rhombohedral Ag₂MoO₄ (R3̄, No. 148), (011̄2) surface plane, from the bulk band edges / ML-HSE06 hybrid DFT / VBM depth below vacuum: 7.16 eV